Estimated by a model fitted to DFT

[surrogate hybrid DFT (HSE06)] monoclinic HfO2, defect pair of Lu replacing Hf and N replacing O (remark: shallow levels aren't counted): (2+/1+) charge transition level above the VBM = 1.53 eV